Estimated by a model fitted to DFT

lanthanum tristannide (100)/magnesium ditelluride (100) / estimated r2SCAN+rVV10 (remark: this method failed a lab check: work of separation) / work of separation: 1.22 J m⁻²
CuZn (110) on sodium chloride (110) / estimated r2SCAN+rVV10 (remark: this method failed a lab check: a work of adhesion's change between two substrates) / work of separation: 0.44 J m⁻²
rhenium (10-10)/hafnium carbide (100) / estimated r2SCAN+rVV10 / work of separation: 3.58 J m⁻²
nickel disilicide (111)/silica (110) [I-42d] / estimated r2SCAN+rVV10 (remark: this method failed a lab check: work of separation) / work of separation: 1.7 J m⁻²
MgAg (111)/lithium telluride (111) / estimated r2SCAN+rVV10 (remark: this method failed a lab check: work of separation) / work of separation: 0.99 J m⁻²
Cmcm YSi(010) on Im-3m Li(100) / estimated r2SCAN+rVV10 / work of separation: 1.19 J m⁻²
SrGeTeO6 (0001)/erbium oxyselenide (0001) / estimated r2SCAN+rVV10 / work of separation: 0.5 J m⁻²
cubic cadmium sulfide (110)/hafnium triselenide (10-1) / estimated r2SCAN+rVV10 / work of separation: 0.38 J m⁻²
lanthanum rhodate (100)/barium oxide (100) / estimated r2SCAN+rVV10 / work of separation: 0.82 J m⁻²
Pm-3m TmIn3(110) on F-43m LuNiSb(100) / estimated r2SCAN+rVV10 (remark: this method failed a lab check: work of separation) / work of separation: 1.97 J m⁻²
hexagonal cobalt (0001)/cobalt disilicide (110) / estimated r2SCAN+rVV10 / work of separation: 4.37 J m⁻²
SrNbO3 (010)/IrGe (011) / estimated r2SCAN+rVV10 / work of separation: 2.3 J m⁻²
Fm-3m ZrC(100) on Pnma ZrPtGe(001) / estimated r2SCAN+rVV10 / work of separation: 2.89 J m⁻²
hafnium (10-10)/monoclinic molybdenum dioxide (010) / estimated r2SCAN+rVV10 / work of separation: 4.31 J m⁻²
silver (110)/rubidium tetrachlorozincate (001) / estimated r2SCAN+rVV10 (remark: this method failed a lab check: work of separation) / work of separation: 0.36 J m⁻²
Ta2Ni (110)/tetragonal molybdenum dioxide (101) / estimated r2SCAN+rVV10 / work of separation: 4.32 J m⁻²
zirconium (0001)/tantalum diboride (0001) / estimated r2SCAN+rVV10 / work of separation: 7.39 J m⁻²
Pm-3m FeNi3(110) on Cmcm CsCuO(110) / estimated r2SCAN+rVV10 (remark: this method failed a lab check: work of separation) / work of separation: 0.47 J m⁻²
P6/mmm ZrB2(0001) on P4/nmm PrOCl(001) / estimated r2SCAN+rVV10 (remark: this method failed a lab check: work of separation) / work of separation: 0.95 J m⁻²
Pnma AlO2H(100) on P-4m2 InGaSb2(001) [zincblende (100)] / estimated r2SCAN+rVV10 / work of separation: 0.41 J m⁻²
thorium mononitride (100)/indium phosphide (100) / estimated r2SCAN+rVV10 (remark: this method failed a lab check: work of separation) / work of separation: 1.66 J m⁻²
copper (100)/lead sulfide (100) / estimated r2SCAN+rVV10 (remark: this method failed a lab check: work of separation) / work of separation: 1.42 J m⁻²
CoPt (101)/beryllium oxide (10-10) / estimated r2SCAN+rVV10 (remark: this method failed a lab check: work of separation) / work of separation: 1.59 J m⁻²
Ir3Si (001)/barium stannate (100) / estimated r2SCAN+rVV10 (remark: this method failed a lab check: work of separation) / work of separation: 2.1 J m⁻²
CuZn (110) on magnesium fluoride (110) / estimated r2SCAN+rVV10 (remark: this method failed a lab check: a work of adhesion's change between two substrates) / work of separation: 0.47 J m⁻²
Cmcm Hf3AlN(001) on Pnma SrHfO3(001) / estimated r2SCAN+rVV10 (remark: this method failed a lab check: work of separation) / work of separation: 2.14 J m⁻²
P21212 Pd7Se4(010) on Fd-3m LaNi2(110) / estimated r2SCAN+rVV10 / work of separation: 3.36 J m⁻²
R3m KNO3(11-20) on P63/mmc MoS2(0001) / estimated r2SCAN+rVV10 / work of separation: 0.26 J m⁻²
P63/mmc Cd(10-11) on I4/mcm W5Si3(100) / estimated r2SCAN+rVV10 / work of separation: 2.11 J m⁻²
nickel monoaluminide (110)/NaInSe2 (11-20) / estimated r2SCAN+rVV10 (remark: this method failed a lab check: work of separation) / work of separation: 1.42 J m⁻²
P63/mmc AuSn(10-10) on Pm-3m PaIr3(100) / estimated r2SCAN+rVV10 / work of separation: 2.9 J m⁻²
niobium (100)/monoclinic molybdenum dioxide (10-1) / estimated r2SCAN+rVV10 / work of separation: 3.21 J m⁻²